Formula  Symmetry  Theory  States at the Fermi level [per eV per atom]
orthorhombic Co2YGe  Pnma  ML-r2SCAN meta-GGA  0.526
tetragonal Ga3Mn4V  P4/mmm  ML-r2SCAN meta-GGA  0.399
La2Al6Ir5Pd2  P3m1  ML-r2SCAN meta-GGA  0.362
monoclinic Y6Mg2As3Pd  Cc  ML-r²SCAN+rVV10  0.532